Estimated by a model fitted to DFT

- β-Ga2O3, La substituting Ga and migrating via a Ga vacancy carrying total charge -3: ML-estimated r2SCAN hopping barrier for long-range diffusion 2.36 eV